Surrogate-model predictions for known or invented materials

Calculations on SrCrO4B (Pnma, No. 62) (at 300 K) with ML-r2SCAN+U yield a monoisotopic lattice thermal conductivity of 6 W/m-K.
With ML-r2SCAN+rVV10, we obtain for Bi6Ga4In8S27 (R-3c, No. 167) (at 300 K) a monoisotopic lattice thermal conductivity of 1.0 W/m-K.
With ML-r2SCAN, we obtain for SrSi4O9 (P-6c2, No. 188) (at 300 K) a monoisotopic lattice thermal conductivity of 5 W/m-K.
With ML-r2SCAN, we obtain for BGaO3 (Pnma, No. 62) a r2SCAN-BTE orientationally averaged lattice thermal conductivity at room temperature in the isotopically pure limit of 10 W/m-K.
With ML-r2SCAN+rVV10, we obtain for SnCdCu2S3Se (Cm, No. 8) (at 300 K) a monoisotopic lattice thermal conductivity of 5 W/m-K.
With ML-r2SCAN+U, we obtain for CrCoAc2O6 (R-3, No. 148) (at 300 K) a monoisotopic lattice thermal conductivity of 4 W/m-K.
Calculations on MgCa2O3 (C2/c, No. 15) (at 300 K) with ML-r2SCAN yield a monoisotopic lattice thermal conductivity of 6 W/m-K.
Calculations on Nb2Mg4O9 (P-3c1, No. 165) (at 300 K) with ML-r2SCAN yield a monoisotopic lattice thermal conductivity of 7 W/m-K.